# Output of a DFT surrogate for real and hypothetical materials

We ran ML-r2SCAN on tetragonal Ba26TmO26N in I4mm and found that its conduction-band effective mass is 0.63 m_0.

We ran ML-r2SCAN+rVV10 on monoclinic Na4Li2Tl3SbCl16 in C2 and found that its conduction-band effective mass is 2.74 m_0.

When monoclinic Ge2Mo2W3Se15S5 in P21/m is calculated with ML-r2SCAN+rVV10, the conduction-band effective mass is 0.70 m_0.

When triclinic C3H7O8Yb in P-1 is calculated with ML-r2SCAN+U, the conduction-band effective mass is 48 m_0.

When tetragonal K3Co(CAs)6 in I-42d is calculated with ML-r2SCAN, the conduction-band effective mass is 2.58 m_0.

We ran ML-r2SCAN on monoclinic La6Pd2O5S8 in P21/m and found that its conduction-band effective mass is 1.29 m_0.

When monoclinic CaAg6Te4 in Cm is calculated with ML-r2SCAN+rVV10, the conduction-band effective mass is 0.154 m_0.

We ran ML-r2SCAN on monoclinic Na4CuAgAs2 in C2/m and found that its conduction-band effective mass is 0.29 m_0.

We ran ML-r2SCAN+U on cubic PtSn(VO4)2 in P213 and found that its conduction-band effective mass is 7.5 m_0.

We ran ML-r2SCAN on Ba4ZnO5 in R3m and found that its conduction-band effective mass is 0.63 m_0.

When Y3Mg2Sb3O14 in R-3m is calculated with ML-r2SCAN, the conduction-band effective mass is 0.42 m_0.

We ran ML-r2SCAN+rVV10 on tetragonal Rb4HgI4 in I4/m and found that its conduction-band effective mass is 1.02 m_0.

We ran ML-r2SCAN+rVV10 on monoclinic Tl3USn2Te6 in C2/m and found that its conduction-band effective mass is 4.1 m_0.

When triclinic C19H15FeNO3 in P-1 is calculated with ML-r2SCAN+rVV10, the conduction-band effective mass is 9.2 m_0.

We ran ML-r2SCAN+U on orthorhombic FePtO3 in Pnma and found that its conduction-band effective mass is 2.46 m_0.

When trigonal RbKRhF6 in P3m1 is calculated with ML-r2SCAN, the conduction-band effective mass is 21.9 m_0.

We ran ML-r2SCAN+U on 1T-Li2NiO2 and found that its conduction-band effective mass is 7.0 m_0.

We ran ML-r2SCAN+U on Sr2CdCo2Ni4O12 in Cm and found that its conduction-band effective mass is 2.75 m_0.

When orthorhombic ZnMn3(P2O7)2 in Pma2 is calculated with ML-r2SCAN+U, the conduction-band effective mass is 0.51 m_0.

When orthorhombic Mg3GeO in Pnma is calculated with ML-r2SCAN+rVV10, the conduction-band effective mass is 0.247 m_0.

When BeTe3O7 in P21/c is calculated with ML-r2SCAN, the conduction-band effective mass is 2.10 m_0.

We ran ML-r2SCAN+rVV10 on Rb4SrBr6 in R-3c and found that its conduction-band effective mass is 0.38 m_0.

When Ba6As2PCl3 in C2/m is calculated with ML-r2SCAN+rVV10, the conduction-band effective mass is 0.49 m_0.

When monoclinic Na2TlCdO8 in C2/m is calculated with ML-r2SCAN+U, the conduction-band effective mass is 3.6 m_0.

When monoclinic MnGeF4 in C2/c is calculated with ML-r2SCAN+U, the conduction-band effective mass is 1.05 m_0.

When triclinic C16H28N2O16S2 in P-1 is calculated with ML-r2SCAN+rVV10, the conduction-band effective mass is 7.8 m_0.

When monoclinic BiGaTiS5 in P21/m is calculated with ML-r2SCAN+rVV10, the conduction-band effective mass is 0.90 m_0.

When rhombohedral Ba2BiCl in R-3m is calculated with ML-r2SCAN+rVV10, the conduction-band effective mass is 0.40 m_0.

When monoclinic SrCo2F6 in Cm is calculated with ML-r2SCAN, the conduction-band effective mass is 24.5 m_0.

We ran ML-r2SCAN+rVV10 on Cs10Rb2InGaAs6 in P21 and found that its conduction-band effective mass is 0.31 m_0.

We ran ML-r2SCAN on NdInGaSb3Se2O7 in Pca21 and found that its conduction-band effective mass is 0.43 m_0.

We ran ML-r2SCAN+rVV10 on rhombohedral Ru8Te13S3 in R3 and found that its conduction-band effective mass is 0.49 m_0.